Properties predicted by machine learning for materials that may not exist:

MgRhInN (P4/nmm) by ML-r²SCAN -> highest plasma frequency 6.4 eV
LaAgAl (P3m1) by ML-r²SCAN -> resistivity times mean free path 17 ×10⁻¹⁶ Ω m²
SrPtAl11 (C2/m) by ML-r²SCAN -> interband ε2 (0.5 eV) 155
CdGeAsP (I2_12_12_1) by ML-r²SCAN -> largest longitudinal d 1 pC/N
Mg2AgIn5 (Cmcm) by ML-r²SCAN -> permittivity at 633 nm (ε1) -36
Mg3BaTe4 (P-43m), V_{Te} (q = 0) defect, Te-rich growth conditions by ML-r2SCAN+rVV10 -> unrelaxed formation energy 4.4 eV
C17H38N4O3 (P1) by ML-r2SCAN+rVV10 shifted to the HSE06 gap -> estimated onset above band gap 0.15 eV
Co2HfSnO6 (I4_122) by ML-r2SCAN+U+rVV10 -> Young's modulus 167 GPa